| compound | functional | remark | effective work function [eV] |
|---|---|---|---|
| PtZn/HfO2 stack | ML-r2SCAN meta-GGA | a learned potential made the glass; this method failed a lab check | 4.23 |
| crystalline AgNi/HfO2 stack, with 7 O/nm² at the interface | ML-r2SCAN meta-GGA | a learned potential made the glass; this method failed a lab check | 5.77 |
| MgSc/Al2O3 stack | ML-r2SCAN meta-GGA | a learned potential made the glass; this method failed a lab check | 3.39 |
| Co3Sc/Al2O3 stack | ML-r2SCAN meta-GGA | a learned potential made the glass; this method failed a lab check | 3.72 |
| crystalline AlRu on amorphous Al2O3 with 7 O/nm² between them | ML-r2SCAN meta-GGA | a learned potential made the glass; this method failed a lab check | 4.60 |
| AlSi on amorphous Al2O3 | ML-r2SCAN meta-GGA | a learned potential made the glass; this method failed a lab check | 3.74 |
| Al3Y/HfO2 stack | ML-r2SCAN meta-GGA | a learned potential made the glass; this method failed a lab check | 3.42 |
| HfSr/SiO2 stack | ML-r2SCAN meta-GGA | a learned potential made the glass; this method failed a lab check | 2.87 |
| PdZr/HfO2 stack | ML-r2SCAN meta-GGA | a learned potential made the glass; this method failed a lab check | 3.62 |
| Ba3Hf/ZrO2 stack | ML-r2SCAN meta-GGA | a learned potential made the glass; this method failed a lab check | 3.55 |
| SnLa on amorphous ZrO2 | ML-r2SCAN meta-GGA | a learned potential made the glass; this method failed a lab check | 3.57 |
| IrPd/Al2O3 stack | ML-r2SCAN meta-GGA | a learned potential made the glass; this method failed a lab check | 4.89 |
| Ir3Pt/Al2O3 stack | ML-r2SCAN meta-GGA | a learned potential made the glass; this method failed a lab check | 5.16 |
| FeIr/ZrO2 stack | ML-r2SCAN meta-GGA | a learned potential made the glass; this method failed a lab check | 4.61 |
| CdLu/Al2O3 stack | ML-r2SCAN meta-GGA | a learned potential made the glass; this method failed a lab check | 3.41 |
| crystalline RuRh/Al2O3 stack, with 4.5 O/nm² at the interface | ML-r2SCAN meta-GGA | a learned potential made the glass; this method failed a lab check | 5.68 |